At the ML-r²SCAN shifted to the HSE06 gap level, Y3PO7 (space group Cmcm) shows an Abbe number of 55.